Machine-learning estimates, not calculations

Within estimated r2SCAN, interstitial He atoms [+2] in SiC (3C) is found to have a diffusion barrier of 2.04 eV.